At the ML-r²SCAN+rVV10 with HSE06 band edges level, Pm-3m CoAl(100) on I-42d AgAlTe2(103), fit 2 (remark: this method failed a lab check) shows an n-type Schottky barrier height of 1.3 eV.

According to ML-r²SCAN+rVV10 with HSE06 band edges, As<sub>2</sub>Te<sub>3</sub>(100) contacted by ZrIr<sub>3</sub>(100) (remark: this method failed a lab check) has an n-type Schottky barrier height of 0.3 eV.